Neural-network predictions:

Formula & Space group & Method & Estimated band gap [eV] \\
\hline
CeZn2Sn2 & I4/mmm & ML-DFT (r2SCAN) & 0.00 \\